Estimated by a model fitted to DFT

formula, symmetry, case, theory, remark, result
GaP, -, "interstitial sodium (Naᵢ) diffusion, charge state +1", estimated DFT-r2SCAN, -, migration barrier 1.03 eV
Si3N4, P63/m, "P migration by the interstitial mechanism, β-phase, charge +3", estimated DFT-r2SCAN, -, migration barrier 0.85 eV
diamond cubic Si, Fd-3m, interstitial Cl next to interstitial Cr, surrogate DFT-HSE06, shallow levels aren't counted, (0/+1) charge transition level above the VBM 0.99 eV
monoclinic HfO2, P21/c, B on Hf's site next to Y on Hf's site, estimated DFT-HSE06, -, "E_bind (neutral pair from neutral constituents, energy released on pairing) 1.6 eV"
rutile SnO₂, -, Mg(Sn)–F(O), ML-predicted DFT-HSE06, shallow levels aren't counted, (-1/0) charge transition level above the VBM 0.9 eV
α-quartz SiO2, P3221, Al on Si's site next to Y on Si's site, estimated DFT-HSE06, -, "E_bind (Al(Si)[-1] + Y(Si)[0] → (Al(Si)-Y(Si))[-1], energy released on pairing) 0.6 eV"
HfZrO4, Pc, "Na on Hf's site next to interstitial F, an ordered alloy", ML-predicted DFT-HSE06, shallow levels aren't counted, (-2/-1) charge transition level above the VBM 1.37 eV
GaAs, -, Zn(Ga)–Ti(Ga), ML-DFT-HSE06, -, "E_bind (Ti(Ga)[0] + Zn(Ga)[-1] → (Ti(Ga)-Zn(Ga))[-1], energy released on pairing) 0.04 eV"